Surrogate-model predictions

Calculations on substitutional Ga on the Zn site as a nearest neighbour of P on the O sublattice in wurtzite ZnO with ML-HSE06 yield a binding energy (positive if they attract) (Ga_Zn(+1) + P_O(+1) → Ga_Zn–P_O(+2)) of -0.54 eV. Calculations on an Al interstitial beside an O vacancy in α-Al2O3 (space group R-3c) with ML-predicted HSE06 yield a binding energy (positive if they attract) (v_O(-1) + Al_i(-1) → v_O–Al_i(-2)) of 4.04 eV. With ML-HSE06, we obtain for the first-neighbour pair formed by C at an interstitial site and one Y atom in place of a host Sr atom in tetragonal SrTiO3 a binding energy (positive if they attract) (Y_Sr(+1) + C_i(-2) → Y_Sr–C_i(-1)) of 0.35 eV. With estimated HSE06, we obtain for a single Fe atom replacing Al with the Sn_Al substitutional defect as its nearest neighbour in wurtzite AlN a neutral-state association energy of 1.95 eV.